* Y2BaTe4 in Pnma, no. 62: ML-r2SCAN and r2SCAN+rVV10 electronic polarizability 40.8 Å³ per formula unit
* SrMgMo2O8 in I-4m2: ML-DFT-HSE06 electronic polarizability 17.3 Å³ per formula unit